Machine-learning estimates, not calculations

According to ML-estimated r²SCAN, Cu interstitial migration in orthorhombic HfO₂ (Pca2₁) (polar orthorhombic, -1 charge state) has a migration barrier of 1.17 eV.